crystal; theory; remark; formation energy per atom [eV atom⁻¹]
amorphous BaO-Ta2O5 (molar ratio 71.8:28.2); ML-r²SCAN+rVV10; a learned potential made the glass; -3.22
amorphous Al0.74Y0.16B0.1O0.96N0.36; ML-r²SCAN+rVV10; a learned potential made the glass; -2.71
amorphous ZrO2-SiO2-Nb2O5 (molar ratio 59.3:34.9:5.8); ML-r²SCAN+rVV10; a learned potential made the glass; -3.30
amorphous Si66Mg34 oxide; ML-r²SCAN+rVV10; a learned potential made the glass; -2.97